Machine-learning estimates, not calculations

HfRu (110) (Pm-3m)/Mo3B2 (100) (P4/mbm) stack
functional: ML-r2SCAN+rVV10
work of separation: 4.6 J/m²

Pm-3n Mo3Ge(100) on R-3m Sb2Te2Se(0001)
functional: ML-r2SCAN+rVV10
remark: this method failed a lab check: work of separation
work of separation: 2.1 J/m²

titanium carbide (100) (Fm-3m)/PdHg (101) (P4/mmm) stack
functional: ML-r2SCAN+rVV10
work of separation: 1.6 J/m²

zirconium digermanide (010) (Cmcm)/strontium sulfide (100) (Fm-3m) stack
functional: ML-r2SCAN+rVV10
remark: this method failed a lab check: work of separation
work of separation: 0.7 J/m²